Machine-learning estimates, not calculations

ML-estimated HSE06 predicts that a vacancy of Hf next to interstitial Na in monoclinic HfO2 (remark: shallow levels aren't counted) has a transition level above valence band (-1/-3) of 1.82 eV.

surrogate HSE06 gives Cu in place of one Si atom paired with substitutional Ga on the Ge sublattice in SiGe, ordered as zinc blende (the real alloy is random) (remark: shallow levels aren't counted) a E(0/-1) − E_VBM of 0.19 eV.

ML-estimated HSE06 gives the nearest-neighbour pair of Mn at an interstitial site and F at a site normally held by O in bixbyite In2O3 (space group Ia-3) (remark: shallow levels aren't counted) a ε(+4/+3) referenced to the valence band edge of 0.91 eV.

estimated HSE06 gives Ga occupying one Sn site in the first coordination shell of Ca on the Sn sublattice in rutile SnO2 (space group P42/mnm) (remark: shallow levels aren't counted) a transition level above valence band (-1/-2) of 1.51 eV.